Machine-learning estimates, not calculations

Compound, Functional, Remark, Work of separation [J/m²]
Al(111) on Re-ended ReB2(0001) (rhenium diboride structure), ML-estimated r2SCAN+rVV10, "this method has passed no lab check, and failed one on pairs that react", 4.8
P-3m1 CaI2(0001) on F-43m ZnTe(111)A, ML-estimated r2SCAN+rVV10, -, 0.2